Calculated results with some random noise added

Q: What does approximate HSE give for Au on Si's site next to In on Si's site in diamond cubic Si (space group Fd-3m)?
A: The pairing energy (energy released on pairing) for neutral pair from neutral constituents is 1.57 eV.

Task: estimate the approximate HSE result for B on Ga's site next to S on As's site in zinc-blende GaAs (space group F-43m).
Answer: pairing energy (energy released on pairing) for B_Ga (q = 0) + S_As (q = +1) + e⁻ → (B_Ga-S_As) (q = 0) -0.35 eV